According to ML-r2SCAN, a (118) slab of Zn4SnSb2S3 [I-4m2, No. 119] has a surface energy of 0.43 J/m².
At the ML-r2SCAN+rVV10 level, a (211) slab of Ga2HgI2Cl14 [I23, No. 197] shows a surface energy of 0.16 J/m².
At the ML-r2SCAN level, a (10-11) slab of Zr9C8Sb2 [P-6m2, No. 187] shows a surface energy of 1.86 J/m².
According to ML-r2SCAN, the (101) surface of CaAg2Sn2 [P4/nmm] has a surface energy of 0.68 J/m².